Machine-learning estimates for possibly hypothetical materials

When Ca2SnO2Se2 [C2/m] is calculated with ML-DFT (r2SCAN), the predicted volumetric deformation potential of the energy gap is -1.42 eV.

We ran ML-DFT (r2SCAN) on the potassium sodium hydride K3NaH4 [Pm-3m] and found that its predicted volumetric deformation potential of the energy gap is -0.95 eV.

When the bismuth scandium manganese oxide BiSc2MnO8 [Cmmm] is calculated with ML-DFT (r2SCAN), the predicted volumetric deformation potential of the energy gap is -1.66 eV.

When Cd2BrF3 [Cmcm] is calculated with ML-DFT (r2SCAN), the predicted volumetric deformation potential of the energy gap is -1.03 eV.

We ran ML-r2SCAN+rVV10 on Ca8As2S5 [C2/m] and found that its predicted volumetric deformation potential of the energy gap is 2.72 eV.

We ran ML-DFT (r2SCAN) on NaMgAsO4 [I-4] and found that its predicted volumetric deformation potential of the energy gap is -2.40 eV.

When the potassium sodium tin bromide KNa2Sn6Br15 [Pc] is calculated with ML-r2SCAN+rVV10, the predicted volumetric deformation potential of the energy gap is 1.71 eV.

We ran ML-DFT (r2SCAN) on Cu6Mg3Sn3Se4S8 [Cm] and found that its predicted volumetric deformation potential of the energy gap is -3.18 eV.

When AgRuF6 [R-3] is calculated with ML-DFT (r2SCAN), the predicted volumetric deformation potential of the energy gap is 0.98 eV.

We ran ML-DFT (r2SCAN) on ZrOSe [P4/nmm] and found that its predicted volumetric deformation potential of the energy gap is 2.85 eV.

We ran ML-DFT (r2SCAN) on Al11Sb3O24 [P1] and found that its predicted volumetric deformation potential of the energy gap is -8.13 eV.

We ran ML-DFT (r2SCAN) on RbNaNd2Mo4O16 [C2/c] (remark: 4f levels left out) and found that its predicted volumetric deformation potential of the energy gap is 1.64 eV.

We ran ML-DFT (r2SCAN) on Ba3Si2Al6O16 [P-1] and found that its predicted volumetric deformation potential of the energy gap is -4.73 eV.

When La3SmAl4O12 [Pnma] is calculated with ML-DFT (r2SCAN) (remark: 4f levels left out), the predicted volumetric deformation potential of the energy gap is -0.30 eV.

We ran ML-DFT (r2SCAN) on the calcium lithium nitride Ca2LiN3 [P-1] and found that its predicted volumetric deformation potential of the energy gap is 0.79 eV.

When the calcium hafnium zirconium oxide Ca4HfZrO8 [Pbam] is calculated with ML-DFT (r2SCAN), the predicted volumetric deformation potential of the energy gap is -0.54 eV.